{"compound": "MgGeN2", "space_group": "Pna21, No. 33", "system": "substitutional Li on the Mg site (Li(Mg))", "method": "ML-DD-RSH-CAM", "remark": "further charges may be stable", "transition level above valence band (0/-1) [eV]": 1.51}
{"compound": "BaBiSbO6", "space_group": "P-31c, No. 163", "system": "substitutional Ca on the Bi site (Ca(Bi))", "method": "ML-r2SCAN with HSE06 band edges", "remark": "further charges may be stable", "transition level above valence band (0/-1) [eV]": 2.12}
{"compound": "SrCa5O6", "space_group": "C2/m, No. 12", "system": "substitutional Ni on the Sr site (Ni(Sr))", "method": "ML-r2SCAN with HSE06 band edges", "remark": "further charges may be stable", "transition level above valence band (0/-1) [eV]": 3.66}
{"compound": "CoGeTe", "space_group": "Pbca", "system": "Sb on Te's site", "method": "ML-r2SCAN with HSE06 band edges", "remark": "further charges may be stable", "transition level above valence band (0/-1) [eV]": 0.00}
{"compound": "Cu2CdSnSe2S2", "space_group": "Fmm2, No. 42", "system": "substitutional Sb on the Sn site (Sb(Sn))", "method": "ML-r2SCAN with HSE06 band edges", "remark": "further charges may be stable", "transition level above valence band (0/-1) [eV]": 0.93}
{"compound": "CaZn(CO3)2", "space_group": "R-3, No. 148", "system": "substitutional Sc on the Ca site (Sc(Ca))", "method": "ML-DD-RSH-CAM", "remark": "further charges may be stable", "transition level above valence band (0/-1) [eV]": 7.41}
{"compound": "Rb3AlS3", "space_group": "C2/m, No. 12", "system": "substitutional Nb on the Al site (Nb(Al))", "method": "ML-DD-RSH-CAM", "remark": "further charges may be stable", "transition level above valence band (0/-1) [eV]": 4.61}
{"compound": "Hf2N2Se", "space_group": "Immm, No. 71", "system": "substitutional Cl on the Se site (Cl(Se))", "method": "ML-r2SCAN with HSE06 band edges", "remark": "further charges may be stable", "transition level above valence band (0/-1) [eV]": 2.72}
{"compound": "Sr5Si2N6", "space_group": "C2/m", "system": "Si on N's site", "method": "ML-HSE06 hybrid DFT", "remark": "further charges may be stable", "transition level above valence band (0/-1) [eV]": 1.55}
{"compound": "Li2Ba2USe5", "space_group": "C2/m", "system": "Ba vacancy", "method": "ML-r2SCAN+rVV10 with HSE06 band edges", "remark": "further charges may be stable", "transition level above valence band (0/-1) [eV]": 0.47}
{"compound": "InSiSe3", "space_group": "P-31m, No. 162", "system": "substitutional As on the Se site (As(Se))", "method": "ML-r2SCAN+rVV10 with HSE06 band edges", "remark": "further charges may be stable", "transition level above valence band (0/-1) [eV]": 0.72}
{"compound": "Pb3HfTi2O9", "space_group": "Cm", "system": "Hf vacancy", "method": "ML-HSE06 hybrid DFT", "remark": "further charges may be stable", "transition level above valence band (0/-1) [eV]": 0.55}
{"compound": "Li3GaTe3", "space_group": "I-43m, No. 217", "system": "substitutional Mg on the Ga site (Mg(Ga))", "method": "ML-HSE06 hybrid DFT", "remark": "further charges may be stable", "transition level above valence band (0/-1) [eV]": 0.32}
{"compound": "Na3Bi2InS6", "space_group": "C2/c, No. 15", "system": "substitutional Ga on the Na site (Ga(Na))", "method": "ML-r2SCAN+rVV10 with HSE06 band edges", "remark": "further charges may be stable", "transition level above valence band (0/-1) [eV]": 1.97}
{"compound": "YAl3(BO3)4", "space_group": "R32, No. 155", "system": "substitutional Eu on the Y site (Eu(Y))", "method": "ML-r2SCAN with HSE06 band edges", "remark": "further charges may be stable", "transition level above valence band (0/-1) [eV]": 3.94}
{"compound": "Na4AlNH4", "space_group": "Cmc21, No. 36", "system": "Al vacancy defect (v(Al))", "method": "ML-HSE06 hybrid DFT", "remark": "further charges may be stable", "transition level above valence band (0/-1) [eV]": 2.38}
{"compound": "ZnSiP2", "space_group": "I-42d, No. 122", "system": "Si self-interstitial (Si(i))", "method": "ML-HSE06 hybrid DFT", "remark": "further charges may be stable", "transition level above valence band (0/-1) [eV]": 1.80}
{"compound": "Ca4Sb2O", "space_group": "I4/mmm, No. 139", "system": "substitutional Li on the Ca site (Li(Ca))", "method": "ML-DD-RSH-CAM", "remark": "further charges may be stable", "transition level above valence band (0/-1) [eV]": 0.00}
{"compound": "BaAgSeF", "space_group": "P4/nmm", "system": "K on Ba's site", "method": "ML-DD-RSH-CAM", "remark": "further charges may be stable", "transition level above valence band (0/-1) [eV]": 0.11}
{"compound": "CaCN2", "space_group": "I-42d, No. 122", "system": "substitutional O on the N site (O(N))", "method": "ML-HSE06 hybrid DFT", "remark": "further charges may be stable", "transition level above valence band (0/-1) [eV]": 3.26}
{"compound": "Ba2Mg(BO3)2", "space_group": "R-3m, No. 166", "system": "substitutional La on the Ba site (La(Ba))", "method": "ML-DD-RSH-CAM", "remark": "further charges may be stable", "transition level above valence band (0/-1) [eV]": 7.22}
{"compound": "MgZr2O5", "space_group": "Cmcm, No. 63", "system": "substitutional Cl on the O site (Cl(O))", "method": "ML-r2SCAN with HSE06 band edges", "remark": "further charges may be stable", "transition level above valence band (0/-1) [eV]": 5.48}
{"compound": "MoSe2", "space_group": "P63/mmc, No. 194", "system": "substitutional Ta on the Mo site (Ta(Mo))", "method": "ML-HSE06 hybrid DFT", "remark": "further charges may be stable", "transition level above valence band (0/-1) [eV]": 0.12}
{"compound": "TlAuIn2S4", "space_group": "P2221, No. 17", "system": "Au on the In site (Au(In))", "method": "ML-r2SCAN with HSE06 band edges", "remark": "further charges may be stable", "transition level above valence band (0/-1) [eV]": 0.77}
{"compound": "AgCd2AlS4", "space_group": "Pmn21, No. 31", "system": "Ag vacancy defect (v(Ag))", "method": "ML-r2SCAN with HSE06 band edges", "remark": "further charges may be stable", "transition level above valence band (0/-1) [eV]": 0.38}
{"compound": "BaAu2SnS4", "space_group": "I222, No. 23", "system": "substitutional Ta on the S site (Ta(S))", "method": "ML-HSE06 hybrid DFT", "remark": "further charges may be stable", "transition level above valence band (0/-1) [eV]": 1.06}
{"compound": "Y2MgPtO6", "space_group": "R3, No. 146", "system": "Pt vacancy defect (v(Pt))", "method": "ML-r2SCAN with HSE06 band edges", "remark": "further charges may be stable", "transition level above valence band (0/-1) [eV]": 0.89}
{"compound": "CuGa2AsS2", "space_group": "I-4m2, No. 119", "system": "substitutional N on the S site (N(S))", "method": "ML-DD-RSH-CAM", "remark": "further charges may be stable", "transition level above valence band (0/-1) [eV]": 1.03}
{"compound": "O", "space_group": "Fd-3m, No. 227", "system": "O self-interstitial (O(i))", "method": "ML-r2SCAN with HSE06 band edges", "remark": "further charges may be stable", "transition level above valence band (0/-1) [eV]": 3.64}
{"compound": "SrCa2O3", "space_group": "P-3m1, No. 164", "system": "substitutional Li on the Sr site (Li(Sr))", "method": "ML-r2SCAN with HSE06 band edges", "remark": "further charges may be stable", "transition level above valence band (0/-1) [eV]": 0.95}
{"compound": "InSb", "space_group": "P63mc, No. 186", "system": "substitutional Nb on the Sb site (Nb(Sb))", "method": "ML-r2SCAN+rVV10 with HSE06 band edges", "remark": "further charges may be stable", "transition level above valence band (0/-1) [eV]": 0.21}
{"compound": "WSeS", "space_group": "P-3m1, No. 164", "system": "Se vacancy defect (v(Se))", "method": "ML-DD-RSH-CAM", "remark": "further charges may be stable", "transition level above valence band (0/-1) [eV]": 1.10}